Values estimated by a neural network for materials that may not exist (not first-principles results).

We ran ML-HSE06 on AgMgP2O7 in C2 and found that its predicted VBM–CBM gap is 1.95 eV.
We ran ML-HSE06 on SrTi2Ga2O8 in Pnma and found that its predicted VBM–CBM gap is 5.68 eV.
We ran ML-HSE06 on Al2InF7 in P4_122 and found that its predicted VBM–CBM gap is 5.15 eV.
We ran ML-HSE06 on AlCoF6 in C2/m and found that its predicted VBM–CBM gap is 4.15 eV.
When La12Sb4I3Br9 in I4_132 is calculated with ML-HSE06, the predicted VBM–CBM gap is 0.00 eV.
We ran ML-DD-RSH-CAM with spin-orbit coupling on Ga3Co2Pd3Au2 in P-4c2 and found that its predicted VBM–CBM gap is 0.65 eV.
We ran ML-HSE06 on KY21CoCu7O37 in Amm2 and found that its predicted VBM–CBM gap is 2.45 eV.
We ran ML-HSE06 on CsBa3Ta4Co2F24 in P-1 and found that its predicted VBM–CBM gap is 1.45 eV.
We ran ML-HSE06 on Sr2ZnSbP in P2_1/m and found that its predicted VBM–CBM gap is 0.97 eV.
We ran ML-HSE06 on CsNb(PO4)2 in C2/m and found that its predicted VBM–CBM gap is 4.26 eV.
We ran ML-HSE06 on Cs2Be4AgAs3O13 in P-1 and found that its predicted VBM–CBM gap is 4.73 eV.
When CuMoF8 in P-1 is calculated with ML-HSE06, the predicted VBM–CBM gap is 3.85 eV.
When NaCd2F5 in Cmcm is calculated with ML-HSE06, the predicted VBM–CBM gap is 5.37 eV.
We ran ML-HSE06 on Rb2Ba2SbP in Cmm2 and found that its predicted VBM–CBM gap is 1.34 eV.
When TlLa3O4Cl2 in Amm2 is calculated with ML-HSE06, the predicted VBM–CBM gap is 3.70 eV.
When SmTa8Cu7O25 in P-1 is calculated with ML-HSE06 (remark: 4f levels left out), the predicted VBM–CBM gap is 2.80 eV.
We ran ML-G0W0 with spin-orbit coupling on Pb6CIO10 in P4/nmm and found that its predicted VBM–CBM gap is 2.64 eV.
We ran ML-HSE06 on Ag2MgGeS4 in I-42m and found that its predicted VBM–CBM gap is 2.13 eV.
We ran ML-HSE06 on Y10Re4Bi2O27 in P-43m and found that its predicted VBM–CBM gap is 0.97 eV.
When CsTaNbWO5F7 in P2_1/m is calculated with ML-HSE06, the predicted VBM–CBM gap is 4.71 eV.
When Ga3PSe4S2 in C2 is calculated with ML-HSE06, the predicted VBM–CBM gap is 2.44 eV.
We ran ML-HSE06 on CuMnP2Se6 in P-3m1 and found that its predicted VBM–CBM gap is 0.00 eV.
We ran ML-HSE06 on NbIn4Sb3Mo4O24 in P-1 and found that its predicted VBM–CBM gap is 2.71 eV.
We ran ML-HSE06 on MnGaMo2O7 in Pmm2 and found that its predicted VBM–CBM gap is 1.69 eV.